Surrogate-model predictions

crystal  functional  remark  work of separation per unit area [J/m2]
hcp Er (10$\bar{1}$0) on top of grossite CaAl$_{4}$O$_{7}$ (100)  surrogate r²SCAN+rVV10  this method failed a lab check: work of separation  1.82
wurtz-stannite Cu$_{2}$ZnSiS$_{4}$ (010) on top of trigonal MgI$_{2}$ (0001)  surrogate r²SCAN+rVV10  -  0.24